# Surrogate-model predictions

| Crystal | Symmetry | Case | Functional | Result |
|---|---|---|---|---|
| I-42d AgGaSe2(110) on Fm-3m Rb2PtCl6(110), fit 3 | - | - | ML-r2SCAN+rVV10 with HSE06 band edges | VBO (AgGaSe2 relative to Rb2PtCl6) 2.14 eV |
| SnTeSe3 | P21/c, #14 | V_Se^{0} defect, Se-rich growth conditions | ML-r2SCAN+rVV10 | E_form 0.66 eV |
| AcMg2Ga | R-3m, #166 | - | ML-DFT (PBEsol) | ΔEf -0.24 eV/atom |
| ZnFe2GeN4 | Pmn21, #31 | - | ML-r2SCAN meta-GGA | r2SCAN electronic dielectric constant 8.4 |
| ZrNb2AlC2 | Cmcm | - | ML-r2SCAN meta-GGA | ΔEf -0.70 eV/atom |
| MgAl2O4 (110)/Al2TiO5 (010) junction | - | - | ML-r2SCAN+rVV10 with HSE06 band edges | VBO (MgAl2O4 relative to Al2TiO5) 0.00 eV |
| ErMo15C8 | Cm, #8 | - | ML-r2SCAN meta-GGA | bulk modulus K 282 GPa |
| LaRh3O6 | Cmmm, #65 | - | ML-HSE06 hybrid DFT | estimated band gap 0.00 eV |